Machine-learning estimates, not calculations

* CsCl-type PrHg(111)/rhombohedral HgIn(01-12) stack: ML-r²SCAN+rVV10 work per unit area to separate the interface into two free surfaces 1.87 J m-2
* bcc Ta(100)/hexagonal GaN(10-10) stack: ML-r²SCAN+rVV10 (remark: this method failed a lab check: work of separation) work per unit area to separate the interface into two free surfaces 3.07 J m-2
* tetragonal CoPt(101)/AlB2-type YSi₂(10-11) stack: ML-r²SCAN+rVV10 work per unit area to separate the interface into two free surfaces 3.1 J m-2
* P63/mmc Ta2GaC(0001) on R-3m Ba2NF(0001): ML-r²SCAN+rVV10 (remark: this method failed a lab check: work of separation) work per unit area to separate the interface into two free surfaces 1.29 J m-2
* AlB2-type YSi₂(10-10)/tetragonal CuGaSe₂(110) stack: ML-r²SCAN+rVV10 (remark: this method failed a lab check: work of separation) work per unit area to separate the interface into two free surfaces 0.69 J m-2
* cubic CoAl(100)/hexagonal Pt₂Si₃(0001) stack: ML-r²SCAN+rVV10 work per unit area to separate the interface into two free surfaces 5.07 J m-2
* double perovskite Ca₃WO₆(10-1)/cubic ZnAl₂O₄(110) stack: ML-r²SCAN+rVV10 work per unit area to separate the interface into two free surfaces 2.59 J m-2
* cubic GaSb(110)/orthorhombic RuSb₂(010) stack: ML-r²SCAN+rVV10 work per unit area to separate the interface into two free surfaces 1.34 J m-2
* monoclinic SrNb₂O₆(101)/rhombohedral UO₂F₂(0001) stack: ML-r²SCAN+rVV10 work per unit area to separate the interface into two free surfaces 0.43 J m-2
* Fm-3m Ir(100) on P6/mmm NbB2(10-11): ML-r²SCAN+rVV10 work per unit area to separate the interface into two free surfaces 4.74 J m-2
* orthorhombic Nb₃B₄(001)/fluorite-type NiSi₂(111) stack: ML-r²SCAN+rVV10 work per unit area to separate the interface into two free surfaces 3.97 J m-2
* Fd-3m MgCu2(110) on Fm-3m LiF(100): ML-r²SCAN+rVV10 (remark: this method failed a lab check: work of separation) work per unit area to separate the interface into two free surfaces 0.67 J m-2
* cubic ScB₁₂(110)/fcc Pt(111) stack: ML-r²SCAN+rVV10 work per unit area to separate the interface into two free surfaces 4.59 J m-2
* L12 VIr₃(110)/tetragonal NbPd₃(001) stack: ML-r²SCAN+rVV10 work per unit area to separate the interface into two free surfaces 5.8 J m-2
* R-3m NaErS2(10-14) on I-42d CuGaSe2(110): ML-r²SCAN+rVV10 work per unit area to separate the interface into two free surfaces 0.56 J m-2
* P63/mmc Ru(0001) on P63/mcm Hf5Al3N(0001): ML-r²SCAN+rVV10 work per unit area to separate the interface into two free surfaces 4.73 J m-2
* Td-WTe₂(001)/cubic LaH₂(110) stack: ML-r²SCAN+rVV10 work per unit area to separate the interface into two free surfaces 0.99 J m-2
* tetragonal Nb₅Si₃(100)/tetragonal Nb₃Si(100) stack: ML-r²SCAN+rVV10 work per unit area to separate the interface into two free surfaces 5 J m-2
* tetragonal MoO₂(100)/cubic RuAl(111) stack: ML-r²SCAN+rVV10 work per unit area to separate the interface into two free surfaces 2.5 J m-2
* Sc(0001) deposited on calcite-type CaCO₃(10−14): ML-r²SCAN+rVV10 (remark: this method failed a lab check: a work of adhesion's change between two substrates) reversible work per unit area to separate the interface into two free surfaces 1.1 J m-2
* cubic Ir(111)/cubic AlP(111)B stack: ML-r²SCAN+rVV10 (remark: this method failed a lab check: work of separation) work per unit area to separate the interface into two free surfaces 3.26 J m-2
* orthorhombic TiSi(210)/cubic RuGe(100) stack: ML-r²SCAN+rVV10 (remark: this method failed a lab check: work of separation) work per unit area to separate the interface into two free surfaces 3.4 J m-2
* tetragonal TiAl₃(001)/tetragonal CuMnAs(001) stack: ML-r²SCAN+rVV10 work per unit area to separate the interface into two free surfaces 4.26 J m-2
* monoclinic LuNbO₄(010)/cubic RbI(110) stack: ML-r²SCAN+rVV10 work per unit area to separate the interface into two free surfaces 0.32 J m-2